Estimated by a model fitted to DFT

Compound & Functional & Remark & Interface separation energy [J/m^2] \\
\hline
cubic Cu(100) on top of cubic KBr(100) & ML-predicted r²SCAN+rVV10 & this method failed a lab check: work of separation & 0.39 \\
P42/mnm TiO2(101) on P63/mmc SrAgP(0001) & ML-predicted r²SCAN+rVV10 & - & 1.07 \\